Properties predicted by machine learning:

ML-RPBE predicts that a (010) slab of Dy-Y-In compound Dy2Y2In (Cmmm, No. 65) has a RPBE Ead(CO) of -2.70 eV.
ML-r2SCAN gives a (10-11) slab of Nb-Ga-Al compound Nb2GaAl3 (R-3m, No. 166) a r²SCAN ΔE_ads(H) of -0.56 eV.
ML-RPBE predicts that the (010) surface of Ge3WN6 (P1) has a RPBE-calculated nitrogen adsorption energy ΔE_N* of 1.49 eV.
ML-RPBE gives a (001) slab of Y-Pd-Sn compound Y3PdSn7 (Amm2, No. 38) a RPBE-calculated hydrogen adsorption energy ΔE_H* of 0.04 eV.
an ML model of the study of adsorption in HSE06+D4 (starting from r2SCAN+rVV10's structures) predicts that the (111) surface of Mg2SnO4 (Pbam) has a sulfur adsorption energy E_ads at the HSE06-D4 level of 0.17 eV.
an ML model of the study of adsorption in HSE06 (starting from r2SCAN's structures) gives a (100) slab of La-Pt-Bi compound LaPtBi (F-43m, No. 216) a ΔE_ads(CO) at the HSE06 level of -0.97 eV.
ML-r2SCAN predicts that a (11-22) slab of Pr-Pd-Tl compound PrPdTl (P-62m, No. 189) has a r²SCAN ΔE_ads(F) of -2.43 eV.
an ML model of the study of adsorption in HSE06+D4 (starting from r2SCAN's structures) gives a (001) slab of V-Mn-Ni compound V2MnNi6 (C222, No. 21) a hydrogen adsorption energy E_ads at the HSE06-D4 level of -0.95 eV.
ML-RPBE predicts that a (113) slab of Co-Sn compound Co2Sn (Pnma, No. 62) has a RPBE-calculated nitrogen adsorption energy ΔE_N* of -0.31 eV.
ML-r2SCAN predicts that a (10-1) slab of magnesium aluminum silicide (Mg2AlSi) (P2_1/m, No. 11) has a r²SCAN ΔE_ads(N) of -0.95 eV.
ML-RPBE predicts that a (0001) slab of copper rhodium arsenide (CuRhAs) (P-6m2, No. 187) has a RPBE-calculated sulfur adsorption energy ΔE_S* of -0.57 eV.
ML-RPBE predicts that the (001) surface of PdPt4Cu4 (I4/mmm) has a RPBE-calculated carbon adsorption energy ΔE_C* of 2.37 eV.